Machine-learning estimates, not calculations

compound, space group, system, theory, remark, result
hexagonal La2O3, P-3m1, Li_La-Cu_i complex, ML-predicted HSE06, shallow levels aren't counted, thermodynamic charge transition level (-1/-3) from the valence band 4.91 eV
alpha-Al2O3, R-3c, nearest-neighbor pair of a F_i interstitial and a germanium atom occupying an aluminum site, ML-HSE06, shallow levels aren't counted, energy of the +2/+1 transition above the valence band top 0.28 eV
tetragonal GeO2, -, Sr on Ge's site next to Y on Ge's site, estimated HSE06, shallow levels aren't counted, transition level above valence band (+1/0) 0.5 eV
polar orthorhombic HfO2, -, Ta_Hf-W_Hf complex, ML-HSE06, shallow levels aren't counted, energy of the +1/0 transition above the valence band top 4.59 eV
monoclinic ZrO2, -, Ba on Zr's site next to interstitial N, ML-estimated HSE06, shallow levels aren't counted, transition level above valence band (+3/+2) 0.99 eV
bixbyite In2O3, Ia-3, beryllium atom occupying an indium site next to a Na_In substitution, surrogate HSE06, shallow levels aren't counted, -2/-3 ionization level above the VBM 2.22 eV
wurtzite GaN, P63mc, extra Ga atom between lattice sites and an interstitial C atom on neighbouring sites, surrogate HSE06, shallow levels aren't counted, ε(+2/+1) referenced to the valence band edge 2.01 eV
Si2N2O, Cmc21, Ga_Si-Re_Si complex, surrogate HSE06, shallow levels aren't counted, +1/0 charge-state transition energy above the VBM 1.66 eV